# A fitted model's guesses

| compound | space group | method | cohesive energy (E_coh) [eV/atom] |
|---|---|---|---|
| RhMg₂La | Cmcm | ML-r2SCAN | 3.68 |
| RuZr₂₆Hf₂₇N₅₄ | P-1 | ML-r2SCAN | 7.28 |
| VAg2 | P63/mmc | ML-r2SCAN | 3.33 |
| PdKPS₄ | P4₂/mnm | ML-r2SCAN+rVV10 | 3.75 |
| NpMgBr6 | C2/m | ML-r2SCAN+rVV10 | 3.55 |
| Ru₄Os₂Ag₃Tl₁₂Ca₆ | P4₂/mnm | ML-r2SCAN | 3.29 |
| GeOCl₂ | P2₁ | ML-r2SCAN+rVV10 | 3.69 |
| SnTiB₂₁H₂₇O₉ | P2₁ | ML-r2SCAN+rVV10 | 4.66 |
| LiCr4N5 | Pm | ML-r2SCAN | 4.63 |
| Bi₄CoSc₇Sb₄ | R3m | ML-r2SCAN | 4.11 |
| Pb2Sc5Hf2N6 | P63/mmc | ML-r2SCAN+rVV10 | 6.46 |
| NbFeK₂Te₅ | P-1 | ML-r2SCAN+rVV10 | 3.51 |
| Au₃BaSi₂ | Pnma | ML-r2SCAN | 4.09 |
| Cu₂FrCl₃ | Cmcm | ML-r2SCAN+rVV10 | 3.38 |
| Cs3VSe4 | P212121 | ML-r2SCAN+rVV10 | 3.57 |
| Li2MgCl4 | P6322 | ML-r2SCAN+rVV10 | 3.61 |
| PtIn₃Nb₁₂ | Pmmm | ML-r2SCAN | 5.81 |
| InCu₂Pt | Pmmn | ML-r2SCAN | 4.21 |
| Mo3V7N8 | R-3m | ML-r2SCAN | 5.91 |
| CaRhO2 | P1 | ML-r2SCAN | 5.28 |
| Nb₂BaMn₂Li₄S₉ | C2/m | ML-r2SCAN | 4.45 |
| Zn4AgP | R-3m | ML-r2SCAN | 2.02 |
| Fe₂As₂O₇Cl₂ | C2 | ML-r2SCAN | 4.27 |
| Pu₂C₃ | I-43d | ML-r2SCAN | 6.23 |
| LuAgBr₄ | P-3m1 | ML-r2SCAN | 3.59 |
| Y₃GeNi₂Al₃ | P-62m | ML-r2SCAN | 4.68 |
| Ru₃Os₅TcZnAl₂ | P-3m1 | ML-r2SCAN | 6.37 |
| NbAl₅O₄ | P2₁/m | ML-r2SCAN | 5.77 |
| Sr4Al3Ge | Pmm2 | ML-r2SCAN | 3.07 |
| Ta₁₂Gd₃AcO₃₆ | Cm | ML-r2SCAN | 7.41 |
| ordered Gd₂CTe₀.₅Se₀.₅ | P-6m2 | ML-r2SCAN | 5.70 |
| Na₁₂Rb₃K₈CsH₂₄ | C2/c | ML-r2SCAN+rVV10 | 1.97 |